Machine-learning estimates, not calculations

Formula  Functional  Remark  Work of separation [J/m²]
I4/mcm Cr5B3(101) on I4mm Pb2ZrTiO6(100) [perovskite (110)]  surrogate r2SCAN+rVV10  this method failed a lab check: work of separation  2.98
P4/mmm CoPt(001) on Cmc21 K2Se3(010)  surrogate r2SCAN+rVV10  this method failed a lab check: work of separation  2.62
Rh(111)/CoS$_2$(100) stack  surrogate r2SCAN+rVV10  -  2.56
LaSb(100)/Zr(0001) stack  surrogate r2SCAN+rVV10  -  1.98
Fm-3m Ag(110) on P63/mmc MoTe2(0001)  surrogate r2SCAN+rVV10  this method failed a lab check: work of separation  0.85
Fm-3m VN(100) on Cmce LaOS(201)  surrogate r2SCAN+rVV10  this method failed a lab check: work of separation  1.05
P4/mmm TaRu(101) on Pnma IrGe(001)  surrogate r2SCAN+rVV10  -  4.14
Rb2PtCl6(111)/RbSmO2(0001) interface  surrogate r2SCAN+rVV10  -  0.52
Au(001) on CaTiO3(100) (orthorhombic perovskite structure)  surrogate r2SCAN+rVV10  this method failed a lab check: a work of adhesion's change between two substrates  0.77
LiPd(10-10)/trigonal GeO$_2$(10-11) stack  surrogate r2SCAN+rVV10  this method failed a lab check: work of separation  2.54
C2/m CuAl(001) on Fm-3m Li2Te(111)  surrogate r2SCAN+rVV10  this method failed a lab check: work of separation  1.03
CuPd(110) coating on Ga-terminated Ti$_2$GaC(0001)  surrogate r2SCAN+rVV10  this method has passed no lab check, and failed one on pairs that react  3.61
Re(10-10)/TiGe$_2$(111) stack  surrogate r2SCAN+rVV10  -  3.72
P63/mmc Co(10-11) on Fm-3m Cu(110)  surrogate r2SCAN+rVV10  -  3.47
CuZn(110) coating on MoC(10−10)  surrogate r2SCAN+rVV10  this method has passed no lab check, and failed one on pairs that react  3.24
Na(110) coating on IrO$_2$(110)  surrogate r2SCAN+rVV10  this method has passed no lab check, and failed one on pairs that react  2.2